According to ML-r2SCAN, a neutral Si vacancy (V_Si) in PtSiZr2 (Amm2) (under silicon-rich conditions) has a formation energy of 3.2 eV.

At the ML-r2SCAN level, a neutral B vacancy in Mo3BN5 (P63/mmc) (B-rich) shows a formation energy of 3.1 eV.

According to ML-r2SCAN+rVV10, a neutral Se vacancy (V_Se) in AgBaBiSe3 (P2_1/m) (under selenium-rich conditions) has a formation energy of 2.1 eV.

At the ML-r2SCAN level, a neutral O vacancy (V_O) in RbClO4 (rubidium perchlorate) (P-3m1) (under oxygen-rich conditions) shows a formation energy of 1.2 eV.

At the ML-r2SCAN+rVV10 level, a neutral S vacancy (V_S) in As2Ca3CdS2Zn (R3m) (under sulfur-rich conditions) shows a formation energy of 5.4 eV.

At the ML-r2SCAN level, a neutral Ge vacancy in Al4Ge9SiO26 (P-1) (Ge-rich) shows a formation energy of 10.7 eV.

At the ML-r2SCAN level, a neutral Rb vacancy in RbKMgH4 (Cmcm) (Rb-rich) shows a formation energy of 3.0 eV.

According to ML-r2SCAN+rVV10, a neutral W vacancy (V_W) in Se4WZr (P-6m2) (under tungsten-rich conditions) has a formation energy of 5.1 eV.

According to ML-r2SCAN, a neutral O vacancy (V_O) in BaEu3O6Sr2 (C2) (under oxygen-rich conditions) has a formation energy of 6.7 eV.

According to ML-r2SCAN, a neutral O vacancy (V_O) in Ca4Cu3O12Y (Im-3) (under oxygen-rich conditions) has a formation energy of 0.0 eV.

According to ML-r2SCAN, a neutral O vacancy (V_O) in Dy2HgO4 (C2/m) (under oxygen-rich conditions) has a formation energy of 2.7 eV.

According to ML-r2SCAN+rVV10, a neutral S vacancy (V_S) in Ga2S3Sr2 (I2_13) (under sulfur-rich conditions) has a formation energy of 3.6 eV.

According to ML-r2SCAN, a neutral N vacancy (V_N) in NSb3Ti5 (P6_3/mcm) (under nitrogen-rich conditions) has a formation energy of 2.5 eV.

According to ML-r2SCAN+rVV10, a neutral Te vacancy (V_Te) in CaSrTe2 (R-3m) (under tellurium-rich conditions) has a formation energy of 4.7 eV.

At the ML-r2SCAN level, a neutral O vacancy (V_O) in NaNb3O6 (Immm) (under oxygen-rich conditions) shows a formation energy of 5.4 eV.

At the ML-r2SCAN level, a neutral Ca vacancy (V_Ca) in Ca7Ga8Mn2Zn (I4/mmm) (under calcium-rich conditions) shows a formation energy of 1.6 eV.

According to ML-r2SCAN, a neutral O vacancy in Cs3TeO3F3 (R3) (O-rich) has a formation energy of 1.8 eV.

At the ML-r2SCAN level, a neutral Ca vacancy (V_Ca) in CaFSbZn (P4/nmm) (under calcium-rich conditions) shows a formation energy of 3.9 eV.

According to ML-r2SCAN, a neutral Y vacancy (V_Y) in Pd3S4Y (Pm-3n) (under yttrium-rich conditions) has a formation energy of 5.3 eV.

At the ML-r2SCAN+rVV10 level, a neutral Te vacancy (V_Te) in CaPb3Te4 (Cmmm) (under tellurium-rich conditions) shows a formation energy of 2.8 eV.

According to ML-r2SCAN, a neutral S vacancy in Tl2Hg3S4 (P-43m) (S-rich) has a formation energy of 1.1 eV.

According to ML-r2SCAN+rVV10, a neutral Mn vacancy (V_Mn) in Mn2S5Sc2 (Pca2_1) (under manganese-rich conditions) has a formation energy of 2.2 eV.

According to ML-r2SCAN, a neutral Pt vacancy (V_Pt) in Al4Ge5Pt (P-4m2) (under platinum-rich conditions) has a formation energy of 3.1 eV.

According to ML-r2SCAN, a neutral Ni vacancy in Ba2NiS3 (P-3m1) (Ni-rich) has a formation energy of 1.2 eV.